Rough figures, taken from calculations and perturbed at random

According to approximate HSE06, a tin–arsenic defect pair (Sn_Si–As_Si) in Si has a complex binding energy (neutral pair from neutral constituents, energy cost of separating the pair) of 0.22 eV.
At the approximate HSE06 level, C on O's site next to C on O's site in monoclinic HfO2 [P21/c] (remark: C_O–C_O(+8) may not be converged; the host may rearrange around C_O–C_O(+8); a level of C_O–C_O may be missing) shows a complex binding energy (C_O^{+4} + C_O^{+4} -> (C_O–C_O)^{+8}, energy cost of separating the pair) of -2.44 eV.
At the approximate HSE06 level, a carbon–aluminum defect pair (C_Ga–Al_Ga) in GaN shows a complex binding energy (Al_Ga^{0} + C_Ga^{+2} -> (Al_Ga–C_Ga)^{+2}, energy cost of separating the pair) of 0.19 eV.
At the approximate HSE06 level, a phosphorus–chlorine defect pair (P_C–Cl_C) in 4H-SiC (remark: Cl_C–P_C(+4) may not be converged) shows a (+4/+3) CTL above the VBM of 1.41 eV.
At the approximate HSE06 level, a sulfur–carbon defect pair (S_O–C_Si) in α-quartz SiO2 [P3_221] (remark: C_Si–S_O can rearrange into a lower defect; the host may rearrange around C_Si–S_O(+2)) shows a complex binding energy (C_Si^{+1} + S_O^{+1} -> (C_Si–S_O)^{+2}, energy cost of separating the pair) of 2.08 eV.
According to approximate HSE06, interstitial potassium (K_i) diffusion in zinc-blende BN (+1 charge state) has a ΔEm for 3D migration of 2.04 eV.
At the approximate HSE06 level, Ga on Ge's site next to Sb on Ge's site in diamond-cubic Ge [Fd-3m] shows a complex binding energy (EF at midgap, energy cost of separating the pair) of 0.49 eV.
At the approximate HSE06 level, Ta on Hf's site next to a vacancy of Zr in HfZrO4 [Pc] (an ordered alloy) (remark: the host may rearrange around Ta_Hf–v_Zr(0); Ta_Hf–v_Zr can rearrange into a lower defect; the host may rearrange around v_Zr(-1); v_Zr can rearrange into a lower defect) shows a complex binding energy (Ta_Hf^{+1} + V_Zr^{-1} -> (Ta_Hf–V_Zr)^{0}, energy cost of separating the pair) of 0.43 eV.
At the approximate HSE06 level, interstitial nickel (Ni_i) diffusion in tetragonal SrTiO3 (+2 charge state) (remark: At the highest saddle the closed shell isn't the lowest electronic state; If the spin changes on the way, to 2 unpaired electrons, the barrier in r2SCAN could be as low as 1.77 eV; If the spin changes on the way, to 2 unpaired electrons, the barrier in HSE06 could be as low as 1.78 eV) shows a ΔEm for 3D migration of 2.83 eV.
According to approximate HSE06, Mg on Al's site next to N on O's site in α-Al2O3 [R-3c] (remark: Mg_Al–N_O(+4) can rearrange into a lower defect; Mg_Al–N_O(+4) may not be converged) has a (+4/+3) CTL above the VBM of -0.15 eV.
According to approximate HSE06, a vacancy–chlorine defect pair (V_Zn–Cl_Te) in ZnTe has a complex binding energy (Cl_Te^{+1} + V_Zn^{-1} -> (Cl_Te–V_Zn)^{0}, energy cost of separating the pair) of 0.68 eV.
According to approximate r2SCAN, diffusion of cadmium-site zinc via cadmium vacancies in CdTe (-2 charge state) has a ΔEm for 3D migration of 1.44 eV.
At the approximate HSE06 level, a silicon–carbon defect pair (Si_Al–C_N) in AlN shows a (+1/0) CTL below the CBM of 4.88 eV.
At the approximate HSE06 level, an antimony–aluminum defect pair (Sb_Sn–Al_Sn) in rutile SnO2 [P4_2/mnm] shows a (+1/0) CTL above the VBM of 0.4 eV.